Q: What does ML-DFT (r2SCAN) give for MgVCr4C2N4 in C2?
A: The bulk modulus is 229 GPa.

Q: What does ML-DFT (r2SCAN) give for Sm2Rh3Ga in R-3m?
A: The bulk modulus is 140 GPa.

Task: estimate the ML-DFT (r2SCAN) result for Y12SnTeMo12O37 in P2_1/c, No. 14.
Answer: bulk modulus 172 GPa

Task: estimate the ML-r²SCAN+rVV10 result for CsLaSn4S10 in P1, No. 1.
Answer: bulk modulus 26.3 GPa

Q: What does ML-DFT (r2SCAN) give for K3CaMg5Al3P8 in P1, No. 1?
A: The bulk modulus is 44.5 GPa.

Task: estimate the ML-r²SCAN+rVV10 result for Ti2BiO in P2_1/m, No. 11.
Answer: bulk modulus 75 GPa

Q: What does ML-DFT (r2SCAN) give for VPd6Au5 in Immm, No. 71?
A: The bulk modulus is 170 GPa.

Task: estimate the ML-DFT (r2SCAN) result for Lu8Hf8Ti8Co3Rh21 in P3m1, No. 156.
Answer: bulk modulus 163 GPa